Machine-learning estimates, not calculations

* monoclinic HfO2 (space group P21/c), N on O's site next to Sc on Hf's site: ML-predicted HSE06 hybrid DFT (remark: shallow levels aren't counted) charge-state transition level (+4/+5) referenced to the VBM 0.36 eV
* 3C-SiC (space group F-43m, cubic), Co_i migration, q=+1: ML-estimated r2SCAN meta-GGA migration barrier 2.77 eV
* monoclinic ZrO2 (space group P2_1/c, monoclinic), (P_O + H_i) complex: ML-HSE06 hybrid DFT (remark: shallow levels aren't counted) charge-state transition level (0/+2) referenced to the VBM 2.38 eV
* corundum (Al2O3), (Be_Al + C_Al) complex: ML-estimated HSE06 hybrid DFT E_b (isolated defects minus complex) for Be_Al^{-1} + C_Al^{-1} ⇌ (Be_Al-C_Al)^{-2} 0.24 eV
* quartz (SiO2) (space group P3_221, trigonal), (C_O + O_i) complex: ML-HSE06 hybrid DFT (remark: shallow levels aren't counted) charge-state transition level (−2/−1) referenced to the VBM 6.69 eV
* diamond cubic Si (space group Fd-3m), Ag on Si's site next to Sn on Si's site: estimated HSE06 hybrid DFT E_b (isolated defects minus complex) for Ag_Si^{+1} + Sn_Si^{0} ⇌ (Ag_Si-Sn_Si)^{+1} 0.34 eV
* beta-Ga2O3 (space group C2/m, monoclinic), (Sc_Ga + V_Ga) complex: ML-estimated HSE06 hybrid DFT (remark: shallow levels aren't counted) charge-state transition level (−1/0) referenced to the VBM 1.32 eV
* InGaZnO4 (space group P2/m), Ge on Zn's site next to Sn on Ga's site, an ordered alloy: ML-predicted HSE06 hybrid DFT (remark: shallow levels aren't counted) charge-state transition level (+1/+3) under the CBM 0.02 eV
* AlN, (Mn_i + Na_i) complex: ML-estimated HSE06 hybrid DFT (remark: shallow levels aren't counted) charge-state transition level (+1/+2) referenced to the VBM 2.7 eV
* cubic Sc2O3 (space group Ia-3, cubic), (C_Sc + N_O) complex: ML-HSE06 hybrid DFT E_b (isolated defects minus complex) for C_Sc^{-1} + N_O^{-1} ⇌ (C_Sc-N_O)^{-2} 1.31 eV
* beta-Si3N4 (space group P6_3/m, hexagonal), (Ge_Si + Fe_i) complex: estimated HSE06 hybrid DFT E_b (isolated defects minus complex) for Ge_Si^{-2} + Fe_i^{0} ⇌ (Ge_Si-Fe_i)^{-2} 0.79 eV
* hafnon (HfSiO4), (Re_Hf + S_O) complex: ML-HSE06 hybrid DFT E_b (isolated defects minus complex) for Re_Hf^{-1} + S_O^{0} ⇌ (Re_Hf-S_O)^{-1} 1.09 eV